formula  symmetry  case  theory  remark  result
MoP(10-11) on AgInS2(110)  -  -  ML-r²SCAN+rVV10  this method failed a lab check  work of separation W_sep 1.8 J m-2
trigonal Eu5Ta4O15  P-3m1, trigonal  (10-12) surface  ML-DFT-r2SCAN  -  surface energy 1.1 J m-2
crystalline NbW on amorphous Al2O3 with 4.5 O/nm² between them  -  -  ML-DFT-r2SCAN  a learned potential made the glass  ideal work of separation with unrelaxed surfaces 2.2 J m-2
non-crystalline (MgO)0.7(HfO2)0.3  -  -  ML-r²SCAN+rVV10  a learned potential made the glass  elastic modulus 135 GPa
tetragonal Mn4Ir2Pt3Au3  P4/mmm, tetragonal  -  ML-DFT-r2SCAN  -  predicted E_gap 0.0 eV
triclinic Ca2AgPuCl8  P-1, triclinic  -  ML-r²SCAN+rVV10  -  electron band mass 27 mₑ
amorphous B0.8Si0.2O1.6 on a 4H-SiC substrate  -  -  ML-r²SCAN with hybrid band edges  a learned potential made the glass; this method failed a lab check  conduction-edge offset (B0.8Si0.2O1.6 minus 4H-SiC) 3.7 eV
amorphous Ge0.3Ti0.7O2 on a Si substrate  -  -  ML-r²SCAN with hybrid band edges  a learned potential made the glass; this method failed a lab check  conduction-edge offset (Ti0.7Ge0.3O2 minus Si) 0.5 eV